Machine-learning estimates, not calculations

Formula  Symmetry  Case  Theory  Migration barrier [eV]
zircon-type ZrSiO4  I4_1/amd, no. 141  As diffusing interstitially, 1+ charge state  estimated HSE06  0.69
4H-silicon carbide  P6_3mc, no. 186  Ti diffusing interstitially, 3+ charge state  ML-estimated r2SCAN  2.67
monoclinic hafnium oxide  P2_1/c, no. 14  In diffusing interstitially, 1+ charge state  ML-predicted r2SCAN  2.2
zinc-blende indium phosphide  F-43m, no. 216  V_P-mediated Cl_P diffusion, 1- charge state  estimated HSE06  2.36
bixbyite indium oxide  Ia-3, no. 206  Se diffusing interstitially, 2+ charge state  ML-estimated HSE06  1.3
α-quartz silica  P3_221, no. 154  C diffusing interstitially, 2+ charge state  estimated r2SCAN  1.25